Neural-network predictions for known or invented materials

## non-crystalline 52.9SiO<sub>2</sub>–23.9Al<sub>2</sub>O<sub>3</sub>–18.1SrO–5.2Y<sub>2</sub>O<sub>3</sub> (mol%)
an ML model of a learned potential results
mass density ρ<sub>m</sub>: 3.03 g/cm3

## amorphous S62Y29Ti9 oxynitride with 30% N
an ML model of a learned potential results
mass density ρ<sub>m</sub>: 3.86 g/cm3